Output of a DFT surrogate for real and hypothetical materials:

Calculations on the (101) surface of BiSbCl8 in P21/c with ML-r2SCAN yield a surface energy per unit area of 0.0 J/m^2. Calculations on Rb<sub>4</sub>CaPu<sub>3</sub>O<sub>8</sub> in R-3m with ML-HSE06 yield an estimated band gap E<sub>g</sub> of 0.0 eV. With ML-HSE06, we obtain for Mg<sub>7</sub>Cd<sub>2</sub>Se<sub>8</sub>S in P2 an estimated band gap E<sub>g</sub> of 3.2 eV. With ML-HSE06, we obtain for N<sub>15</sub>H<sub>10</sub>ClFO<sub>2</sub>S in P-1 an estimated band gap E<sub>g</sub> of 3.3 eV. With ML-r2SCAN+rVV10, we obtain for a (110) slab of Pu(BrO<sub>3</sub>)<sub>4</sub> in P4<sub>2</sub>/n (from the bulk band edges) a VBM depth below vacuum of 8.6 eV. With ML-r2SCAN, we obtain for a (10-14) slab of Ba<sub>3</sub>P<sub>2</sub>Te<sub>6</sub> in R-3c a VBM depth below vacuum of 4.6 eV. With an ML model of a dielectric-dependent hybrid+SOC, we obtain for the AgNbO<sub>3</sub>/LaAl<sub>x</sub>Sc<sub>1−x</sub>O<sub>3</sub> (x = 0.75) interface, (001) orientation, at the in-plane lattice constant of Ba<sub>0.5</sub>Sr<sub>0.5</sub>TiO<sub>3</sub> (remark: this method failed a lab check) a ΔE<sub>c</sub> (second layer relative to the first layer) of 3.0 eV. With ML-r2SCAN+rVV10, we obtain for lithium ethanethiolate (C<sub>2</sub>H<sub>5</sub>LiS) in P2<sub>1</sub>/c a hole eff. mass of 5 m_0. Calculations on MgZnSb2As2 in P-42m with ML-r2SCAN+rVV10 yield a hole eff. mass of 0.4 m_0. Calculations on HfZrCZn in P-3m1 with ML-r2SCAN yield a G-modulus of 63 GPa. With ML-r2SCAN, we obtain for a Zr<sub>2</sub>Si/InAlAs<sub>2</sub>(001) Schottky junction an interfacial energy of 0.2 J/m^2. Calculations on MoC<sub>4</sub>O<sub>4</sub>F<sub>6</sub> in P-1 with ML-r2SCAN+U yield an estimated band gap E<sub>g</sub> of 2.6 eV.